Machine-learning estimates for known or invented materials:

[ML-r²SCAN] Ni3Cu12Cr3ZnHf5 (No. 5): plasma energy = 2.0 eV
[ML-r²SCAN] PtPd3In4 (No. 25): plasma energy = 6.3 eV
[ML-r²SCAN] Sr3Y3ZnNi5Pd (P-1): plasma energy = 2.5 eV
[ML-r²SCAN] Hf5Sn2C3 (R-3m): plasma energy = 4.6 eV
[ML-r²SCAN] Zn3Au4Mn (No. 123): plasma energy = 7.4 eV
[ML-r²SCAN] OsMo2B2 (No. 58): plasma energy = 3.6 eV
[ML-r²SCAN] Ba2Pd5P4 (Fmmm): plasma energy = 3.3 eV
[ML-r2SCAN+rVV10] NiAs2P (No. 6): plasma energy = 4.3 eV